## PuNiH3 in Pm-3m
ML-DFT (r2SCAN) results
reflectance (650 nm): 37.9 %